Crystal & Theory & Remark & per-atom formation energy [eV atom⁻¹] \\
\hline
glassy S-Se-Si (24 at.% Se and 9 at.% Si, balance S) & ML-r2SCAN+D3 & a learned potential made the glass & -0.10 \\
glassy Se-Si-Ga (8 at.% Si and 6 at.% Ga, balance Se) & ML-r2SCAN+D3 & a learned potential made the glass & -0.11 \\
glassy Te-Sb-Ge-Se-Si (23 at.% Sb, 21 at.% Ge, 7 at.% Se and 6 at.% Si, balance Te) & ML-r2SCAN+D3 & a learned potential made the glass & 0.02 \\
glassy tantalum magnesium yttrium silicon oxide (Mg/(Ta+Mg+Y+Si) = 0.25, Y/(Ta+Mg+Y+Si) = 0.2, Si/(Ta+Mg+Y+Si) = 0.15) & ML-r2SCAN meta-GGA & a learned potential made the glass & -3.12 \\
glassy SiAlLaON (18.1 at.% Si, 13.1 at.% Al, 7.3 at.% La, 50.4 at.% O and 11.1 at.% N) & ML-r2SCAN meta-GGA & a learned potential made the glass & -2.79 \\
glassy Se-As-Si (32 at.% As and 7 at.% Si, balance Se) & ML-r2SCAN+D3 & a learned potential made the glass & -0.10 \\
glassy SiScMgON (21.8 at.% Si, 13.5 at.% Sc, 5.7 at.% Mg, 37.7 at.% O and 21.2 at.% N) & ML-r2SCAN meta-GGA & a learned potential made the glass & -2.45 \\
amorphous Ge16Se84 & ML-r2SCAN+D3 & a learned potential made the glass & -0.05 \\
amorphous Si65Ta35 oxynitride with 8% N & ML-r2SCAN meta-GGA & a learned potential made the glass & -2.73 \\
glassy aluminum magnesium titanium oxide (Mg/(Al+Mg+Ti) = 0.32, Ti/(Al+Mg+Ti) = 0.04) & ML-r2SCAN meta-GGA & a learned potential made the glass & -3.05 \\
glassy S-Ge-Se-Ga (31 at.% Ge, 15 at.% Se and 7 at.% Ga, balance S) & ML-r2SCAN+D3 & a learned potential made the glass & -0.31 \\
amorphous Sc50Si44Ti6 oxynitride with 15% N & ML-r2SCAN meta-GGA & a learned potential made the glass & -2.99 \\
glassy SiTaON (25.7 at.% Si, 10 at.% Ta, 40.5 at.% O and 23.8 at.% N) & ML-r2SCAN meta-GGA & a learned potential made the glass & -2.12 \\
glassy Se-Sb-Si-Ga (24 at.% Sb, 12 at.% Si and 10 at.% Ga, balance Se) & ML-r2SCAN+D3 & a learned potential made the glass & -0.30 \\
glassy Si-Se-Te (34 at.% Se and 25 at.% Te, balance Si) & ML-r2SCAN+D3 & a learned potential made the glass & -0.19 \\
glassy SiAlYON (17 at.% Si, 14.6 at.% Al, 7.9 at.% Y, 46 at.% O and 14.5 at.% N) & ML-r2SCAN meta-GGA & a learned potential made the glass & -2.68 \\
amorphous Si96Sc4 oxynitride with 36% N & ML-r2SCAN meta-GGA & a learned potential made the glass & -2.16 \\
glassy silicon aluminum strontium oxide (Al/(Si+Al+Sr) = 0.34, Sr/(Si+Al+Sr) = 0.14) & ML-r2SCAN meta-GGA & a learned potential made the glass & -3.07 \\
glassy S-Sc-Sb (22 at.% Sc and 8 at.% Sb, balance S) & ML-r2SCAN+D3 & a learned potential made the glass & -0.80 \\
amorphous Sb24Te47Se29 & ML-r2SCAN+D3 & a learned potential made the glass & -0.02 \\
glassy silicon aluminum oxide (Si$_{0.91}$Al$_{0.09}$O$_{1.955}$) & ML-r2SCAN meta-GGA & a learned potential made the glass & -2.92 \\
Si28.7Sr4.5Ta1.4O65.4 glass & ML-r2SCAN meta-GGA & a learned potential made the glass & -2.97 \\
glassy Se-Ge-Si (27 at.% Ge and 7 at.% Si, balance Se) & ML-r2SCAN+D3 & a learned potential made the glass & -0.22 \\
glassy SiTaScAlON (14.1 at.% Si, 10.1 at.% Ta, 8.3 at.% Sc, 3.6 at.% Al, 49.2 at.% O and 14.7 at.% N) & ML-r2SCAN meta-GGA & a learned potential made the glass & -2.63 \\